Estimated by a model fitted to DFT

When substitutional F on the O sublattice next to La replacing a Hf atom in monoclinic HfO2 (P21/c) is calculated with ML-predicted HSE06 (remark: shallow levels aren't counted), the position of the +1/0 level above the VBM is 0.51 eV.